The material of interest, NH4P4O6Br, has an ML-estimated bulk modulus of 19.6 GPa.
The material of interest, Y7Ti6BO24, has an ML-estimated bulk modulus of 169 GPa.
The material of interest, H19N18, has an ML-estimated bulk modulus of 20.7 GPa.